Surrogate-model predictions

| Crystal | Space group | Case | Method | Remark | Result |
|---|---|---|---|---|---|
| beta-silicon nitride | - | aluminum substitutional on silicon paired with an interstitial oxygen atom | surrogate hybrid DFT (HSE06) | - | binding energy E_b for Al_Si^0 + O_i^0 ⇌ (Al_Si–O_i)^0 (energy released on pairing) 0.73 eV |
| Si | Fd-3m | Sb migration by the interstitial mechanism, diamond-cubic, charge 0 | ML-predicted DFT (r2SCAN) | - | migration barrier 0.75 eV |
| diamond (carbon) | - | phosphorus on a lattice site paired with vanadium on a lattice site | ML-predicted hybrid DFT (HSE06) | shallow levels aren't counted | charge-state transition level (+1/0) referenced to the VBM 2.51 eV |
| HfSiO4 (hafnium silicate) | I41/amd, No. 141 | zirconium substitutional on hafnium paired with an interstitial potassium atom | ML-estimated hybrid DFT (HSE06) | - | binding energy E_b for Zr_Hf^0 + K_i^-1 ⇌ (Zr_Hf–K_i)^-1 (energy released on pairing) 0.53 eV |
| 4H-silicon carbide | - | indium substitutional on carbon paired with a carbon vacancy | ML-predicted hybrid DFT (HSE06) | - | binding energy E_b for Fermi energy at mid-gap (energy released on pairing) 2.9 eV |
| HfO2 | Pca21 | Nb on Hf's site next to Si on Hf's site | ML-estimated hybrid DFT (HSE06) | - | binding energy E_b for neutral defects (energy released on pairing) 0.17 eV |
| ceria (CeO2) | Fm-3m | Si on Ce's site next to interstitial Cr | estimated hybrid DFT (HSE06) | shallow levels aren't counted | charge-state transition level (+4/+3) referenced to the VBM 1.59 eV |
| fluorite calcium fluoride | - | carbon substitutional on calcium paired with a nitrogen substitutional on fluorine | ML-predicted hybrid DFT (HSE06) | - | binding energy E_b for C_Ca^0 + N_F^-2 ⇌ (C_Ca–N_F)^-2 (energy released on pairing) 3.03 eV |
| Y2O3 (yttria) | Ia-3, No. 206 | S_i migration, bixbyite, charge state +2 | ML-estimated DFT (r2SCAN) | - | migration barrier 1.66 eV |
| alpha-quartz silica | - | carbon substitutional on silicon paired with a zinc substitutional on silicon | ML-predicted hybrid DFT (HSE06) | shallow levels aren't counted | charge-state transition level (0/-1) referenced to the VBM 1.94 eV |
| ZnSe (zinc selenide) | - | gallium substitutional on zinc paired with a silicon substitutional on zinc | ML-hybrid DFT (HSE06) | - | binding energy E_b for Fermi energy at the conduction band edge (energy released on pairing) 0.39 eV |
| 2H-tungsten disulfide | P63/mmc, No. 194 | beryllium substitutional on tungsten paired with an yttrium substitutional on tungsten | ML-estimated hybrid DFT (HSE06) | - | binding energy E_b for Be_W^-2 + Y_W^-1 ⇌ (Be_W–Y_W)^-3 (energy released on pairing) -0.02 eV |